Short answer: ML-estimated thermal conductivity of Ge0.31Sn0.69Sb2Te4 is 0.387 W/(m K).

Moreover, Na2ZrTeO6 has an ML-estimated thermal conductivity of 4.35 W m⁻¹ K⁻¹.